ML-r2SCAN gives PdCaBa (No. 11) a resistivity–mean free path product along the best axis of 37.2 ×10⁻¹⁶ Ω m².

ML-r2SCAN with HSE06 band edges predicts that a native Sb interstitial in Cu3La3Sb4 (No. 220) (at the chemical potential limit most favorable to the defect) (remark: further charges may be stable) has a charge-state 0 formation energy (EF at the VB maximum) of 3.70 eV.

ML-r2SCAN and HSE06 predicts that Cu3PbO4 (No. 65) has an ionic part of the relative permittivity of 12.3.

ML-r2SCAN+U+rVV10 shifted to the HSE06 gap predicts that Cs2CaMnBr6 (Cm) has a photon energy at which the direct absorption coefficient reaches 10 μm⁻¹ of 5.66 eV.

ML-r2SCAN gives Pd3ZnHf (No. 221) a density of states at the Fermi level with spin-orbit coupling of 0.403 per eV per atom.

ML-r2SCAN+rVV10 predicts that Au5LaS4 (No. 2) has an atomisation energy per atom of 4.15 eV per atom.

ML-r2SCAN+U gives Na4Y3MoO8 (R-3m) a ΔE to next VB (same spin) of 0.017 eV.

ML-r2SCAN predicts that As4FeS7 (C2/m) has a highest phonon frequency ω_max of 370 cm^-1.

ML-r2SCAN predicts that Y2Au3Ga4 (Cmce) has an interband ε2 at 0.5 eV of 88.

ML-r2SCAN shifted to the HSE06 gap with spin–orbit coupling predicts that YCaSe2F (No. 129) has an Abbe no. of 12.3.

ML-r2SCAN predicts that Sr3Ga2O6 (R-3) has a predicted lowest direct bandgap of 3.46 eV.

ML-r2SCAN predicts that AuCu5Zr6 (No. 71) has a real part of the dielectric constant at a wavelength of 633 nm of -3.9.

ML-r2SCAN predicts that Cu2SnGeSe4 (No. 40) has a refractive index anisotropy (Δn) of 0.224.

ML-r2SCAN gives Ti5Nb10Al6 (C2/m) a small-sphere absorption in water over the 700–1350 nm range of 4.07 μm²/μm³.

ML-r2SCAN gives Ta8LiO10 (No. 141) an unscreened intraband plasma energy of 2.31 eV.

ML-r2SCAN predicts that ZnSr3 (No. 123) has a C13 of 10 GPa.

ML-r2SCAN+U gives WCu3O6 (No. 148) a predicted lowest direct bandgap of 1.68 eV.

ML-r2SCAN gives Ga2PdLi (No. 225) a highest phonon frequency ω_max of 377 cm^-1.

ML-r2SCAN predicts that Cr2MnSe4 (No. 10) (T = 300 K) has a wave-like tunneling share of κL in percent of 3.4.

ML-r2SCAN+rVV10 gives C6H6ClCuNO3 (No. 2) a theoretical density of 2.12 g/cm³.

ML-r2SCAN gives AuIrSc2C (No. 123) a reflectance at 550 nm of 45.1 %.

ML-r2SCAN predicts that Zn5Ni6Nb (No. 65) has a real part of the dielectric constant at a wavelength of 633 nm of -1.3.

ML-r2SCAN with spin–orbit coupling gives rubidium fluoroborate (No. 114) an α (VB spin splitting) of 0.0654 eV Å.

ML-r2SCAN predicts that AuAg3S2 (No. 214) has a band gap Eg neglecting spin-orbit coupling (r2SCAN) of 0.76 eV.